Values estimated by a neural network for known or invented materials:

Q: What does ML-r²SCAN give for the Bi₂CdTe₄(3 1 1̄) surface in C2/c, no. 15 (from the bulk band edges)?
A: The electron affinity (EA) is 4.3 eV.

Q: What does ML-r2SCAN+rVV10 give for the La₂Se₂S(0 3 1) surface in Ibam, no. 72 (from the bulk band edges)?
A: The electron affinity (EA) is 4.4 eV.

Task: estimate the ML-r2SCAN+rVV10 result for the Ca₄OBr₆(101̄0) surface in P6₃mc, no. 186 (from the bulk band edges).
Answer: electron affinity (EA) 2.0 eV

Task: estimate the ML-HSE result for the BiSrO₂Cl(0 1 0) surface in Cmcm, no. 63 (from the bulk band edges).
Answer: electron affinity (EA) 2.5 eV

Task: estimate the ML-r2SCAN+rVV10 result for the ordered KSe₄.₅S₁.₅(1 1 1) surface in Cmcm, no. 63 (from the bulk band edges).
Answer: electron affinity (EA) 3.8 eV

Q: What does ML-r2SCAN+U+rVV10 give for the CdNF₂(1 0 0) surface in C2/m, no. 12 (from the bulk band edges)?
A: The electron affinity (EA) is 3.7 eV.

Q: What does ML-HSE give for the (10-2) surface of GdAgTiO4 in P21 (from the bulk band edges)?
A: The electron affinity (EA) is 3.0 eV.

Q: What does ML-r2SCAN+rVV10 give for the ordered Ga₀.₂In₀.₈Sb(2 1 0) surface in P4/m, no. 83 (from the bulk band edges)?
A: The electron affinity (EA) is 4.4 eV.

Q: What does ML-r2SCAN+rVV10 give for the (111) surface of Ag5PS4Br2 in Amm2 (from the bulk band edges)?
A: The electron affinity (EA) is 4.4 eV.

Task: estimate the ML-r²SCAN result for the (0001) surface of NaAlO2 in R-3m (from the bulk band edges).
Answer: electron affinity (EA) -1.6 eV

Task: estimate the ML-r2SCAN+rVV10 result for the (10-11) surface of AlTe in P63/mmc (from the bulk band edges).
Answer: electron affinity (EA) 3.9 eV

Q: What does ML-HSE give for a (0 0 1)-oriented surface of barium molybdate(VI) in P2/c, no. 13 (from the bulk band edges)?
A: The electron affinity (EA) is 3.1 eV.